{"compound": "orthorhombic MgO4Zn3", "space_group": "#31", "system": "fluorine-for-oxygen substitution", "method": "ML-r²SCAN with HSE06 band edges", "remark": "further charges may be stable", "trap level Et − Ev (+1/0) [eV]": 3.2}
{"compound": "monoclinic GaN3Zn3", "space_group": "#10", "method": "ML-r²SCAN and r²SCAN+rVV10", "ion-clamped dielectric constant": 7.5}
{"compound": "NaTaO3/Ba0.5Pb0.5Hf0.75Ti0.25O3 interface (substrate: LaAlO3(001))", "method": "an ML model of a dielectric-dependent hybrid with spin–orbit coupling", "remark": "this method failed a lab check", "band offset CBM(Ba0.5Pb0.5Hf0.75Ti0.25O3) − CBM(NaTaO3) [eV]": 0.1}
{"compound": "Mg deposited on diamond(001)", "method": "ML-r²SCAN", "interface energy per unit area [J/m²]": 3.5}
{"compound": "LaNi2(100) [Fd-3m]/GaSe(0001) [P6_3/mmc] junction, fit 2", "method": "ML-r²SCAN+rVV10", "remark": "this method failed a lab check", "W_sep [J/m²]": 1.1}
{"compound": "orthorhombic CeHgO3Rb", "space_group": "#38", "method": "ML-HSE06", "predicted band gap [eV]": 1.7}
{"compound": "Hf4Mg2Sc28Cu4Pd3", "space_group": "P4/mmm", "method": "ML-r²SCAN", "bulk modulus B0 [GPa]": 70}
{"compound": "triclinic La2O6RbV", "space_group": "#2", "system": "at T = 300 K", "method": "ML-r²SCAN", "κL (isotopically pure) [W m⁻¹ K⁻¹]": 2.6}